Estimates, from a fitted model

# ML-estimated θ_D [K]; ML-estimated bulk modulus [gigapascals]; ML-estimated volume per atom [Å³]; ML-estimated thermal expansion coefficient α [10⁻⁶ K⁻¹]
V3Sn2 = 342 112 16.98 12
Ta0.05Co0.95Si = 605 211 11.36 10
Mg0.7Fe0.3Sb2O4 = 304 57 15.15 9
Er0.9Ho0.1As (space group Fm-3m, cubic) = 294 87 23.7 11
Y7Pd3 = 200 60 26.5 14
Sr2MnSi3 = 351 62 23.1 14
Bi2Se0.833Rh0.147S0.74Te1.22 = 160 38.1 29.7 15
YC2Zr = 589 165 14.55 8
NaH2SNO3 = 358 24.9 11.25 29
Ti0.7Ni2Sn2.3 = 317 125 16.97 13
Cs5GeSb3 = 109 14.1 44.0 31
Zn0.011Mg0.033Zr0.044Al0.912N = 860 193 10.76 4.3
Co21Re2Ge6 = 374 206 11.62 12
Sr9TbSb3N4 = 285 54 26.5 13
Ba0.92Ni4Sn0.62Sb11.38 = 257 78 23.5 13
TmAu2Sn (space group Fm-3m) = 165 106 20.4 17
Si(SeO3)2 = 392 39.0 12.93 17
Nb0.92Ta0.08As = 444 176 17.35 7.9
Sr2MgGe2S7 = 289 44.7 24.3 13
CuRh2Se3.47Te0.53 = 194 93 19.47 10
NbPt2Sn = 156 186 17.01 11
CeMnGe3 = 270 83 19.01 15
Ce3LaCdIr = 148 52 28.9 12
YAs2 = 312 76 21.8 12
Ho2Rh = 163 72 23.6 13
Pt3Cu2 = 299 228 13.87 11
LaInAu3 = 161 92 21.7 15
Zr0.3Hf0.7N0.935 (space group Fm-3m, cubic) = 460 251 11.76 7.7
Co0.6Fe0.4Sn2 = 305 107 18.58 16
HoPbPt = 207 114 22.2 12
LaFePO0.97F0.03 = 362 98 16.78 13
KAs2 = 185 18.2 30.8 30